{"compound": "Mg0.5625Zn0.4375Se/ZnTe0.375Se0.625 heterostructure on a (110) InP substrate", "method": "ML-HSE06 with spin–orbit coupling", "remark": "this method failed a lab check", "hole barrier from the first layer into the second [eV]": -1.0}
{"compound": "C12H22N10O8", "space_group": "P-1", "method": "ML-DFT (r2SCAN)", "mean linear thermal expansion at 300 K [ppm/K]": 21}
{"compound": "amorphous Al48Si38Y14 oxide", "method": "an ML model of a learned potential", "density [g/cm³]": 3.0}
{"compound": "Tl5SbO5", "space_group": "Cmc21", "method": "ML-GW (G0W0@r²SCAN)", "estimated band gap [eV]": 2.6}
{"compound": "bcc Cr", "system": "dilute-limit P incorporation", "method": "ML-DFT (r2SCAN)", "heat of solution from its element [eV]": -0.1}
{"compound": "NbSc3Ge2C2", "space_group": "P3m1", "method": "ML-DFT (r2SCAN)", "energy of formation [eV/atom]": -0.7}
{"compound": "Ta4Ra5O15 (0001) surface", "space_group": "P-3m1", "method": "ML-DFT (r2SCAN)", "surface energy [J/m2]": 0.6}
{"compound": "Bi4O5Se", "space_group": "P2/m", "method": "ML-rev-vdW-DF2", "energy of formation [eV/atom]": -1.1}
{"compound": "MgGeAs2", "space_group": "I-42d", "system": "substitutional Ir on the Ge site", "method": "an ML model of the study of a defect (r²SCAN, against HSE06's band edges)", "remark": "further charges may be stable", "defect's formation energy in mid-gap, under the growth that favours it [eV]": 3.1}
{"compound": "Bi4NiMg", "space_group": "Cmcm", "method": "ML-DFT (r2SCAN)", "phonon-limited resistivity at 300 K [μΩ cm]": 56}
{"compound": "Sn2Pt2Y", "space_group": "I4/mmm", "system": "neutral Pt-site vacancy, μ_Pt at the Pt-rich limit", "method": "ML-DFT (r2SCAN)", "defect formation energy [eV]": 0.8}
{"compound": "interface between CrB and AlGaN2(10-10)", "method": "ML-DFT (r2SCAN)", "interface energy [J/m²]": 3.1}
{"compound": "BeIn/a-HfO2 gate stack", "method": "ML-DFT (r2SCAN)", "remark": "a learned potential made the glass", "unrelaxed work of separation [J/m²]": 2.0}
{"compound": "ReTaBaO7", "space_group": "R-3", "method": "ML-hybrid DFT (HSE06)", "electronic permittivity": 3.5}
{"compound": "Y2LaSrS4", "space_group": "P2/m", "method": "ML-r²SCAN, quasi-harmonic to first order", "mean linear thermal expansion at 300 K by r2SCAN [10⁻⁶/K]": 11}
{"compound": "Al8LaSr3 (10-11) surface", "space_group": "R3m", "method": "ML-DFT (r2SCAN)", "work function [eV]": 2.6}
{"compound": "Sc2B3", "space_group": "Cmcm", "system": "migration of the B interstitial, path: the easiest", "method": "ML-r²SCAN on a learned potential's paths", "migration barrier [eV]": 1.0}
{"compound": "Pa-3 RuS2(100)/I-42d CuInSe2(110) heterointerface", "method": "ML-r²SCAN+rVV10 with HSE06 band edges", "valence offset (film less substrate) [eV]": -0.7}
{"compound": "MgBeTe2Se2", "space_group": "P-421m", "method": "ML-DFT (r2SCAN)", "electronic permittivity by r2SCAN": 7.4}
{"compound": "Ag", "space_group": "P63/mmc", "system": "dilute-limit Cu incorporation", "method": "ML-DFT (r2SCAN)", "heat of solution from its element [eV]": 0.4}
{"compound": "InMoTi6 (312) surface", "space_group": "Pm-3", "method": "ML-DFT (PBEsol)", "surface energy [J/m2]": 2.1}
{"compound": "Hf30Zr6.1O47.3N16.6 glass", "method": "ML-r²SCAN+rVV10", "remark": "a learned potential made the glass", "density [g/cm³]": 9.1}
{"compound": "amorphous N36Fe29Si18Nb17 oxide", "method": "ML-r²SCAN with HSE06's shift", "remark": "a learned potential made the glass; this method failed a lab check", "estimated Tauc gap [eV]": 4.1}
{"compound": "Nb2Sr3O8", "space_group": "Cmce", "system": "neutral Nb-site vacancy, μ_Nb at the Nb-rich limit", "method": "ML-DFT (r2SCAN)", "defect formation energy [eV]": 13.6}